amorphous As53Y47 oxynitride with 32% N by ML-r²SCAN (remark: a learned potential made the glass) -> predicted gap with tail states 2.9 eV
non-crystalline Ga8Si34As32Se26 (at.%) by ML-r2SCAN+D3 (remark: a learned potential made the glass) -> predicted gap without tail states 1.7 eV
amorphous Ga13Si9Se63Te15 by ML-r2SCAN+D3 (remark: a learned potential made the glass) -> predicted gap without tail states 1.3 eV
non-crystalline Si8As27Te23Se42 (at.%) by ML-r2SCAN+D3 (remark: a learned potential made the glass) -> predicted gap without tail states 1.5 eV
non-crystalline Ta0.6Ti0.4O1.35N0.63 by ML-HSE06 (remark: a learned potential made the glass) -> predicted gap with tail states 3.0 eV
non-crystalline (La2O3)0.379(SrO)0.621 by ML-HSE06 (remark: a learned potential made the glass) -> predicted gap with tail states 4.2 eV
amorphous Si51Ta30La19 oxynitride with 38% N by ML-HSE06 (remark: a learned potential made the glass) -> predicted gap with tail states 3.6 eV
non-crystalline (SiO2)0.773(La2O3)0.196(Sc2O3)0.031 by ML-r²SCAN (remark: a learned potential made the glass) -> predicted gap with tail states 4.5 eV
non-crystalline Si46Sb14Se40 (at.%) by ML-HSE06 (remark: a learned potential made the glass) -> predicted gap without tail states 2.0 eV
amorphous Si9Se91 by ML-HSE06 (remark: a learned potential made the glass) -> predicted gap without tail states 2.3 eV
non-crystalline Ge17As20S63 (at.%) by ML-HSE06 (remark: a learned potential made the glass) -> predicted gap without tail states 3.0 eV
non-crystalline Si0.89Sr0.11ON0.59 by ML-r²SCAN (remark: a learned potential made the glass) -> predicted gap with tail states 3.4 eV
amorphous As44Si20Se36 by ML-HSE06 (remark: a learned potential made the glass) -> predicted gap without tail states 2.2 eV
amorphous As17Ga26S57 by ML-r2SCAN+D3 (remark: a learned potential made the glass) -> predicted gap without tail states 2.0 eV
non-crystalline Si13Sb9Te71Se7 (at.%) by ML-HSE06 (remark: a learned potential made the glass) -> predicted gap without tail states 1.4 eV
amorphous Ge86Co7Ti7 oxide by ML-HSE06 (remark: a learned potential made the glass) -> predicted gap with tail states 4.8 eV
non-crystalline Ge13Sb48Te8Se31 (at.%) by ML-HSE06 (remark: a learned potential made the glass) -> predicted gap without tail states 1.4 eV
non-crystalline Si0.94Sc0.06O1.36N0.41 by ML-r²SCAN (remark: a learned potential made the glass) -> predicted gap with tail states 3.5 eV
non-crystalline Ga12Si7Te18Se63 (at.%) by ML-r2SCAN+D3 (remark: a learned potential made the glass) -> predicted gap without tail states 1.2 eV
amorphous Si58La27Y15 oxynitride with 33% N by ML-HSE06 (remark: a learned potential made the glass) -> predicted gap with tail states 4.3 eV
non-crystalline As7Sb18Se75 (at.%) by ML-r2SCAN+D3 (remark: a learned potential made the glass) -> predicted gap without tail states 1.2 eV
amorphous Y48As43Al9 oxide by ML-HSE06 (remark: a learned potential made the glass) -> predicted gap with tail states 4.9 eV
non-crystalline Bi22Si20S58 (at.%) by ML-HSE06 (remark: a learned potential made the glass) -> predicted gap without tail states 2.7 eV
amorphous Si42Al31La27 oxynitride with 20% N by ML-HSE06 (remark: a learned potential made the glass) -> predicted gap with tail states 4.4 eV